Estimates, from a fitted model

As a reference point, CH$_{6}$NGeI$_{3}$ has an ML-estimated electron affinity EA of 3.74 electron-volts.